Throughout this document, values are a machine-learned model's estimates of what the named functional would produce, not calculations or measurements. Some random noise has been added.

For the interstitial trapping energy for the Ti interstitial bound to a complex of one vacancy and four P on adjoining lattice sites in diamond cubic Si (remark: all defects neutral), the ML-estimated hybrid DFT (HSE06) value is 2.0 eV.
We report the ML-estimated hybrid DFT (HSE06) total vacancy-dopant binding energy for a vacancy whose nearest neighbours include one Zn and two Sn in diamond cubic Si (Fd-3m) (remark: all defects neutral) as 3.7 eV.
For the dopant-decorated vacancy Zn2V in diamond cubic Si (#227) after capturing an interstitial Nb atom, ML-estimated hybrid DFT (HSE06) gives the trapping energy (energy released when the neutral cluster binds one more neutral interstitial) as about 2.3 eV.
Within the ML-estimated hybrid DFT (HSE06) approximation, the total association energy (energy released when the vacancy and all dopants come together, all species neutral) for a vacancy whose nearest neighbours include two Se and two Mg in diamond cubic Si (Fd-3m) takes the value 8.2 eV.
For a system consisting of Ni at an interstitial site complexed with a Hf substitutional on Si in zinc-blende SiGe (chemically ordered alloy), the ML-estimated hybrid DFT (HSE06) complex binding energy for neutral defects (positive means attraction) is 0.2 eV.
Method: ML-estimated hybrid DFT (HSE06); property: complex binding energy (neutral defects, positive means attraction); structure: substitutional Ag on the Si site complexed with substitutional Ta on the Si site in zinc blende Si0.5Ge0.5 (atomically ordered alloy); value: 1.2 eV.
With the ML-estimated hybrid DFT (HSE06) functional, the interstitial-to-cluster binding energy for C at an interstitial site added to a vacancy whose nearest neighbours include four Ge in diamond cubic silicon (Fd$\bar{3}$m) (remark: all defects neutral) works out to about 5.11 eV.
The table lists the ML-estimated hybrid DFT (HSE06) interstitial trapping energy for a single O interstitial bound to a vacancy decorated with four Bi on adjacent substitutional sites in diamond-cubic germanium (#227) (remark: all defects neutral) as 0.5 eV.
The ML-estimated hybrid DFT (HSE06) result for the E_bind (neutral pair from neutral constituents, positive if bound) of the Pt_Ge-W_Si associate in zinc-blende SiGe (an ordered alloy) is 0.6 eV.
As for Nb at an interstitial site held at a cluster of two Sb substituted next to a vacancy in diamond cubic Si (Fd-3m) (remark: all defects neutral), the binding energy of the added interstitial with ML-estimated hybrid DFT (HSE06) comes out at 2.40 eV.
According to ML-estimated hybrid DFT (HSE06), the incremental interstitial binding energy for Zn at an interstitial site bound to a vacancy with four B on neighbouring lattice sites in diamond cubic Si (Fd-3m) (remark: all defects neutral) equals 4.5 eV.
The binding energy (positive if they attract) (between neutral defects) obtained with ML-estimated hybrid DFT (HSE06) for the Zr-Mo pair (Zr_Si–Mo_i) in Si is 1.4 eV.
Within ML-estimated hybrid DFT (HSE06), the total binding energy (neutral cluster relative to all its separate neutral parts, positive if bound) for the vacancy-dopant cluster AlTe2V in diamond-cubic Ge (Fd-3m) comes to about 5.3 eV.
